Surrogate-model predictions

Q: What does surrogate DFT-HSE06 give for As on O's site next to K on Sn's site in α-SnO (P4/nmm)?
A: The complex binding energy (energy released on pairing) for (As_O–K_Sn)′ formed from As_O′ + K_Sn′ + h⁺ is 0.2 eV.